Estimates from a network trained on simulations for possibly hypothetical materials.

According to ML-r2SCAN, MgPt2Sn2 in Pmmn, No. 59 has an ε1 at 633 nm of -6.7.